Estimated by a model fitted to DFT

cuprite Cu₂O, Mg–Fe defect pair (Mg_Cu–Feᵢ) by surrogate HSE06 hybrid DFT -> binding energy (positive if they attract) (Mg_Cu(0) + Fe_i(0) → Mg_Cu–Fe_i(0)) 0.74 eV
SiO₂ (P3₂21), Zr diffusing interstitially, α-quartz, +4 charge state by surrogate r2SCAN meta-GGA -> migration barrier 1.04 eV
wurtzite GaN (P6₃mc), As–Cu defect pair (As_N–Cuᵢ) by ML-estimated HSE06 hybrid DFT -> binding energy (positive if they attract) (As_N(0) + Cu_i(+2) → As_N–Cu_i(+2)) 0.38 eV
2H-WSe₂, Cl–S defect pair (Cl_Se–S_Se) by ML-predicted HSE06 hybrid DFT -> binding energy (positive if they attract) (Cl_Se(+1) + S_Se(0) → Cl_Se–S_Se(+1)) 0.08 eV
InP (F4̄3m), diffusion of In-site Al via In vacancies, zinc-blende, -3 charge state by surrogate HSE06 hybrid DFT -> migration barrier 2.32 eV
C-type Sc₂O₃, S–vacancy defect pair (S_O–V_O) by ML-predicted HSE06 hybrid DFT (remark: shallow levels aren't counted) -> transition level above valence band (+4/+2) 1.45 eV
CuAu-I ordered In₀.₅Ga₀.₅As, W–vacancy defect pair (W_Ga–V_As), ordered alloy by estimated HSE06 hybrid DFT (remark: shallow levels aren't counted) -> transition level below conduction band (+1/0) 0.14 eV
B4 ZnO, Mn–Zr defect pair (Mn_Zn–Zr_Zn) by ML-estimated HSE06 hybrid DFT -> binding energy (positive if they attract) (between neutral defects) 0.2 eV
HfZrO4 (Pc), Lu on Hf's site next to Zn on Zr's site, an ordered alloy by ML-estimated HSE06 hybrid DFT -> binding energy (positive if they attract) (Lu_Hf(-1) + Zn_Zr(-2) → Lu_Hf–Zn_Zr(-3)) -0.18 eV
zincblende AlAs (F4̄3m), Be–Sr defect pair (Be_Al–Sr_Al) by estimated HSE06 hybrid DFT (remark: shallow levels aren't counted) -> transition level above valence band (0/-1) 0.58 eV
monoclinic HfO₂, Sc–N defect pair (Sc_Hf–Nᵢ) by estimated HSE06 hybrid DFT -> binding energy (positive if they attract) (between neutral defects) 2.57 eV
sphalerite-type CdTe, Al–N defect pair (Al_Cd–N_Te) by ML-predicted HSE06 hybrid DFT -> binding energy (positive if they attract) (Fermi level at the valence band's top) 0.53 eV
2H-MoS₂, Sc–Mn defect pair (Sc_Mo–Mnᵢ) by ML-estimated HSE06 hybrid DFT -> binding energy (positive if they attract) (Fermi level at mid-gap) 2.13 eV
cubic diamond (C), B–vacancy pair (B_C–V_C) by estimated HSE06 hybrid DFT (remark: shallow levels aren't counted) -> transition level above valence band (-2/-3) 4.78 eV
rutile SnO2 (P42/mnm), S on O's site next to interstitial Li by ML-HSE06 hybrid DFT -> binding energy (positive if they attract) (between neutral defects) 0.1 eV
2H-WS2 (P63/mmc), Cl on S's site next to Ge on W's site by ML-predicted HSE06 hybrid DFT -> binding energy (positive if they attract) (Fermi level at mid-gap) 1.51 eV
bixbyite In₂O₃, Ga–Sc defect pair (Ga_In–Sc_In) by ML-predicted HSE06 hybrid DFT -> binding energy (positive if they attract) (between neutral defects) -0.01 eV
GaSb (F4̄3m), Au diffusing interstitially, zinc-blende, -1 charge state by ML-estimated r2SCAN meta-GGA -> migration barrier 0.67 eV
wurtzite BeO (P6₃mc), Se–Na defect pair (Se_O–Naᵢ) by estimated HSE06 hybrid DFT (remark: shallow levels aren't counted) -> transition level above valence band (+3/+2) 0.33 eV
GaP (F-43m), S migration by the interstitial mechanism, zinc-blende, charge +2 by ML-predicted HSE06 hybrid DFT -> migration barrier 1.41 eV
4H-SiC, Ge–Ge defect pair (Ge_C–Ge_Si) by ML-estimated HSE06 hybrid DFT (remark: shallow levels aren't counted) -> transition level above valence band (+1/0) 0.37 eV
Si-I, defect pair of interstitial Cu and interstitial vanadium by estimated HSE06 hybrid DFT (remark: shallow levels aren't counted) -> transition level below conduction band (+2/+1) 0.66 eV
InGaZnO₄ (P2/m), Zn–Zn defect pair (Zn_Ga–Zn_In), ordered alloy by ML-predicted HSE06 hybrid DFT -> binding energy (positive if they attract) (Zn_Ga(0) + Zn_In(+1) → Zn_Ga–Zn_In(+1)) 0.38 eV
beta-Ga₂O₃ (C2/m), S–F defect pair (S_O–Fᵢ) by ML-estimated HSE06 hybrid DFT -> binding energy (positive if they attract) (Fermi level at the conduction band's bottom) 0.25 eV
ZnTe (F4̄3m), diffusion of Zn-site Ge via Zn vacancies, zinc-blende, neutral by surrogate r2SCAN meta-GGA -> migration barrier 1.66 eV
sinoite (Si₂N₂O), S–Cl defect pair (S_N–Clᵢ) by ML-HSE06 hybrid DFT (remark: shallow levels aren't counted) -> transition level above valence band (+1/0) 1.63 eV
baddeleyite (ZrO₂), Cu–Si defect pair (Cu_Zr–Si_O) by estimated HSE06 hybrid DFT (remark: shallow levels aren't counted) -> transition level above valence band (+4/+3) 1.83 eV
zincblende Si₀.₅Ge₀.₅, Bi–S defect pair (Bi_Ge–S_Ge), ordered alloy by ML-predicted HSE06 hybrid DFT (remark: shallow levels aren't counted) -> transition level below conduction band (+1/0) 0.1 eV
cubic BN, Fe–Sr defect pair (Fe_B–Sr_B) by ML-estimated HSE06 hybrid DFT -> binding energy (positive if they attract) (between neutral defects) 1.04 eV
ZnS (F4̄3m), Co diffusing interstitially, zinc-blende, neutral by surrogate r2SCAN meta-GGA -> migration barrier 0.43 eV
TiO₂ (I4₁/amd), Hf diffusing interstitially, anatase, +2 charge state by estimated HSE06 hybrid DFT -> migration barrier 1.69 eV
zincblende GaAs, C–Co defect pair (C_As–Coᵢ) by ML-HSE06 hybrid DFT -> binding energy (positive if they attract) (C_As(-1) + Co_i(+1) → C_As–Co_i(0)) 0.47 eV